Surrogate-model predictions for known or invented materials.

[ML-r²SCAN with HSE06's shift] amorphous SiLaBiOxNy (Si:La:Bi = 59:36:5, O:N = 62:38) (remark: a learned potential made the glass; this method failed a lab check): estimated Tauc gap = 4.04 eV
[ML-r²SCAN with HSE06's shift] amorphous Hf73Ti27 oxynitride with 47% N (remark: a learned potential made the glass; this method failed a lab check): estimated Tauc gap = 3.07 eV